Surrogate-model predictions for known or invented materials (not first-principles results).

AuSn–SiGe(001) interface by ML-r²SCAN with HSE06 band edges (remark: this method failed a lab check) -> n-type barrier height 0.8 eV
HgZn2Se4S2O15 (C2/c) by ML-r²SCAN -> estimated energy gap 3.5 eV
AlGd3O6 (Cmc2_1) by ML-HSE06 -> clamped-ion dielectric permittivity ε(∞) 3.7
Pt3Nb2S8 (Pbam) by ML-r²SCAN -> me* 0.6 m0